Machine-learning estimates

ML-DFT-r2SCAN run on Fr2KGa9 (I-4m2, #119) finished: effective hole mass parallel to the ab plane = 0.21 m0
ML-r2SCAN+U run on MnSTi(VO4)3 (R3c, #161) finished: effective hole mass parallel to the ab plane = 8 m0
ML-DFT-r2SCAN run on Ra2ScAl7O14 (P6_322, #182) finished: effective hole mass parallel to the ab plane = 6 m0
ML-r2SCAN+rVV10 run on Cs3SrSn2Cl9 (P-3m1) finished: effective hole mass parallel to the ab plane = 0.6 m0
ML-r2SCAN+rVV10 run on Li4HgI4 (I4/m) finished: effective hole mass parallel to the ab plane = 2.7 m0
ML-DFT-r2SCAN run on Cs2PdNp2O7 (I4/mmm) finished: effective hole mass parallel to the ab plane = 3 m0
ML-r2SCAN+rVV10 run on Ca2GeBr6 (P3, #143) finished: effective hole mass parallel to the ab plane = 4 m0
ML-DFT-r2SCAN run on Fr3NbF8 (I-42m, #121) finished: effective hole mass parallel to the ab plane = 13 m0
ML-DFT-r2SCAN run on CaPo(BO3)2 (R-3, #148) finished: effective hole mass parallel to the ab plane = 3 m0
ML-r2SCAN+rVV10 run on AgCsPb2Cl6 (R3, #146) finished: effective hole mass parallel to the ab plane = 0.9 m0
ML-DFT-r2SCAN run on YKTeS (R-3m, #166) finished: effective hole mass parallel to the ab plane = 0.5 m0
ML-r2SCAN+rVV10 run on Na5LiO2Se (P4/mmm, #123) finished: effective hole mass parallel to the ab plane = 2.5 m0
ML-r2SCAN+rVV10 run on Ca2Zr6BCl17 (I4/m, #87) finished: effective hole mass parallel to the ab plane = 11 m0
ML-r2SCAN+U run on Ba2SnO3Cu (P3, #143) finished: effective hole mass parallel to the ab plane = 1.5 m0
ML-r2SCAN+rVV10 run on Rb4La3NdS8 (R-3m, #166) finished: effective hole mass parallel to the ab plane = 1.1 m0
ML-DFT-r2SCAN run on Fr2O (P-3m1) finished: effective hole mass parallel to the ab plane = 3 m0
ML-DFT-r2SCAN run on silver nitrate (AgNO3) (R-3c, #167) finished: effective hole mass parallel to the ab plane = 2.9 m0
ML-DFT-r2SCAN run on KAgPdCl6 (P312, #149) finished: effective hole mass parallel to the ab plane = 10 m0
ML-DFT-r2SCAN run on Rb2YF6 (R-3, #148) finished: effective hole mass parallel to the ab plane = 15 m0
ML-DFT-r2SCAN run on Cs8Rb2Br5F5 (P6_3/mmc, #194) finished: effective hole mass parallel to the ab plane = 7 m0
ML-DFT-r2SCAN run on CsGa3(SeO3)2F6 (P6_3mc, #186) finished: effective hole mass parallel to the ab plane = 11 m0
ML-r2SCAN+U run on Sr3Fe2(SiO3)6 (R-3c, #167) finished: effective hole mass parallel to the ab plane = 10 m0
ML-r2SCAN+rVV10 run on B20H13Cl (R-3, #148) finished: effective hole mass parallel to the ab plane = 8 m0
ML-DFT-r2SCAN run on Nd3DyCu2O8 (P4mm, #99) finished: effective hole mass parallel to the ab plane = 0.4 m0